ML estimates for real and hypothetical materials.

Within ML-r2SCAN+U, AgCoGeO<sub>4</sub> (Imma) is found to have a hole mass (along c) of 4.2 m_e. Within ML-r2SCAN, KHSi<sub>2</sub>O<sub>5</sub> (Pnma) is found to have a hole mass (along c) of 12.9 m_e. Within ML-r2SCAN+rVV10, CuP4Se3Cl (Cmce) is found to have a hole mass (along c) of 1.68 m_e. LiMnF<sub>5</sub> (Pmmn) was studied in ML-r2SCAN+U, where its hole mass (along c) equals 8.7 m_e.